Estimated by a model fitted to DFT

Formula; Space group; Case; Functional; Remark; Result
wurtzite AlN; -; As_N-Re_Al associate; estimated DFT-HSE06; shallow levels aren't counted; (+3/+2) thermodynamic transition level above the valence band edge 0.63 eV
wurtzite BeO; -; Fe_Be-Kᵢ associate; ML-DFT-HSE06; shallow levels aren't counted; (+1/0) thermodynamic transition level above the valence band edge 6.6 eV
TaLiO₃; R3c, no. 161; Ru diffusing interstitially, rhombohedral, 2+ charge state; ML-estimated DFT-r2SCAN; -; migration barrier 2.31 eV
diamond cubic Si; Fd3̄m, no. 227; Cuᵢ-Liᵢ associate; ML-estimated DFT-HSE06; -; pairing energy for Cuᵢ⁺¹ + Liᵢ⁺¹ ⇌ (Cuᵢ–Liᵢ)⁺² (energy released on pairing) -0.23 eV
β-Ga2O3; C2/m; Hf on Ga's site next to P on O's site; ML-DFT-HSE06; shallow levels aren't counted; (+2/0) thermodynamic transition level above the valence band edge 2.23 eV
ZrO₂; P4₂/nmc, no. 137; La diffusing interstitially, tetragonal, 3+ charge state; ML-estimated DFT-HSE06; -; migration barrier 2.43 eV
ZrSiO₄; I4₁/amd, no. 141; La_Zr-Fᵢ associate; estimated DFT-HSE06; -; pairing energy for La_Zr⁻¹ + Fᵢ⁺¹ ⇌ (La_Zr–Fᵢ)⁰ (energy released on pairing) 1.16 eV
WSe2; P63/mmc; Ge migration by the interstitial mechanism, bulk 2H, charge -2; estimated DFT-r2SCAN; -; migration barrier 1.24 eV
rutile GeO2; P42/mnm; S on O's site next to Si on Ge's site; ML-predicted DFT-HSE06; shallow levels aren't counted; (+2/0) thermodynamic transition level above the valence band edge 0.95 eV
2H-MoS₂; P6₃/mmc, no. 194; Ag_Mo-Oᵢ associate; surrogate DFT-HSE06; -; pairing energy for Ag_Mo⁰ + Oᵢ⁰ ⇌ (Ag_Mo–Oᵢ)⁰ (energy released on pairing) 0.2 eV
low quartz (SiO₂); -; F_O-Liᵢ associate; ML-DFT-HSE06; -; pairing energy for F_O⁺¹ + Liᵢ⁺¹ ⇌ (F_O–Liᵢ)⁺² (energy released on pairing) -1.11 eV
Al₂O₃; R3̄c, no. 167; Mo diffusing interstitially, corundum, 1+ charge state; ML-estimated DFT-r2SCAN; -; migration barrier 3.01 eV
B1 MgO; -; Mn_Mg-P_O associate; ML-estimated DFT-HSE06; shallow levels aren't counted; (+4/+3) thermodynamic transition level below the conduction band edge 6.04 eV
wurtzite GaN; P6₃mc, no. 186; Si_N-Fᵢ associate; ML-predicted DFT-HSE06; -; pairing energy for neutral defects (energy released on pairing) 2.22 eV
bixbyite In₂O₃; -; Si_O-Hᵢ associate; ML-estimated DFT-HSE06; -; pairing energy for Si_O⁺² + Hᵢ⁺¹ ⇌ (Si_O–Hᵢ)⁺³ (energy released on pairing) 0.07 eV
Cu2O; Pn-3m; N on O's site next to Ni on Cu's site; ML-DFT-HSE06; -; pairing energy for n-type limit, E_F = E_c (energy released on pairing) -0.15 eV